{"formula": "NiSb2/AlGaN2(000-1) stack", "xc": "ML-r²SCAN with HSE06 band edges", "remark": "this method failed a lab check", "φBn [eV]": 2.21}